{"formula": "Bi3W2SbO12", "sg": "P1", "case": "at 300 K", "xc": "ML-r²SCAN", "heat-capacity-weighted anharmonic linewidth (% of frequency)": 4.4}
{"formula": "TlCuIn2Te2Se2", "sg": "C2, monoclinic", "case": "at 300 kelvin", "xc": "ML-r2SCAN+rVV10", "heat-capacity-weighted anharmonic linewidth (% of frequency)": 5.1}
{"formula": "In2Ti2O5S2", "sg": "I4/mmm, tetragonal", "case": "at 300 kelvin", "xc": "ML-r²SCAN", "heat-capacity-weighted anharmonic linewidth (% of frequency)": 4.5}
{"formula": "RbK2GdTa2O8", "sg": "P-3m1, trigonal", "case": "at 300 kelvin", "xc": "ML-r²SCAN", "heat-capacity-weighted anharmonic linewidth (% of frequency)": 6.9}
{"formula": "Bi9Si6O26", "sg": "P1, triclinic", "case": "at 300 kelvin", "xc": "ML-r²SCAN", "heat-capacity-weighted anharmonic linewidth (% of frequency)": 4.5}
{"formula": "Sr3TeS2", "sg": "P-3m1, trigonal", "case": "at 300 kelvin", "xc": "ML-r2SCAN+rVV10", "heat-capacity-weighted anharmonic linewidth (% of frequency)": 1.3}
{"formula": "ordered Sr0.5Ca0.5Se", "sg": "P4/nmm, tetragonal", "case": "at 300 kelvin", "xc": "ML-r2SCAN+rVV10", "heat-capacity-weighted anharmonic linewidth (% of frequency)": 0.9}
{"formula": "Ba2CoO4", "sg": "I4_1/acd, tetragonal", "case": "at 300 kelvin", "xc": "ML-r²SCAN", "heat-capacity-weighted anharmonic linewidth (% of frequency)": 3.3}
{"formula": "Ca3Te2S", "sg": "P-3m1", "case": "at 300 K", "xc": "ML-r2SCAN+rVV10", "heat-capacity-weighted anharmonic linewidth (% of frequency)": 1.6}
{"formula": "Cs2Na6Zn2B2O9", "sg": "Pmmn, orthorhombic", "case": "at 300 kelvin", "xc": "ML-r²SCAN", "heat-capacity-weighted anharmonic linewidth (% of frequency)": 3.7}
{"formula": "KSmSe2", "sg": "R-3m, rhombohedral", "case": "at 300 kelvin", "xc": "ML-r2SCAN+rVV10", "heat-capacity-weighted anharmonic linewidth (% of frequency)": 1.2}
{"formula": "KNa2BO3", "sg": "Pmmn, orthorhombic", "case": "at 300 kelvin", "xc": "ML-r²SCAN", "heat-capacity-weighted anharmonic linewidth (% of frequency)": 4.3}
{"formula": "Cu2Ag4Hg3Ge3S12", "sg": "P312, trigonal", "case": "at 300 kelvin", "xc": "ML-r²SCAN", "heat-capacity-weighted anharmonic linewidth (% of frequency)": 6.5}
{"formula": "BaIrAgH6", "sg": "F-43m, cubic", "case": "at 300 kelvin", "xc": "ML-r²SCAN", "heat-capacity-weighted anharmonic linewidth (% of frequency)": 6.5}
{"formula": "Li2MgW2O8", "sg": "P-42_1m, tetragonal", "case": "at 300 kelvin", "xc": "ML-r2SCAN+U", "heat-capacity-weighted anharmonic linewidth (% of frequency)": 3.4}
{"formula": "EuPO4", "sg": "P-31m, trigonal", "case": "at 300 kelvin", "xc": "ML-r²SCAN", "heat-capacity-weighted anharmonic linewidth (% of frequency)": 1.7}
{"formula": "Fe2MnRuO8", "sg": "Imm2, orthorhombic", "case": "at 300 kelvin", "xc": "ML-r2SCAN+U", "heat-capacity-weighted anharmonic linewidth (% of frequency)": 1.8}
{"formula": "Cs3V2Br9", "sg": "P6_3/mmc, hexagonal", "case": "at 300 kelvin", "xc": "ML-r2SCAN+U+rVV10", "heat-capacity-weighted anharmonic linewidth (% of frequency)": 4.6}
{"formula": "TeP2PtSe6", "sg": "R3, rhombohedral", "case": "at 300 kelvin", "xc": "ML-r2SCAN+rVV10", "heat-capacity-weighted anharmonic linewidth (% of frequency)": 1.3}
{"formula": "RbCa2Br5", "sg": "Immm", "case": "at 300 K", "xc": "ML-r2SCAN+rVV10", "heat-capacity-weighted anharmonic linewidth (% of frequency)": 6.7}
{"formula": "SrMnAl2O6", "sg": "P4_2mc, tetragonal", "case": "at 300 kelvin", "xc": "ML-r2SCAN+U", "heat-capacity-weighted anharmonic linewidth (% of frequency)": 1.9}
{"formula": "CaO(OH)", "sg": "P6_3/mmc, hexagonal", "case": "at 300 kelvin", "xc": "ML-r2SCAN+U", "heat-capacity-weighted anharmonic linewidth (% of frequency)": 5.2}
{"formula": "C9H11CuNO3", "sg": "P-1, triclinic", "case": "at 300 kelvin", "xc": "ML-r²SCAN", "heat-capacity-weighted anharmonic linewidth (% of frequency)": 4.5}
{"formula": "Ho3CuHfSe7", "sg": "Pmn21", "case": "at 300 K", "xc": "ML-r²SCAN", "heat-capacity-weighted anharmonic linewidth (% of frequency)": 3.1}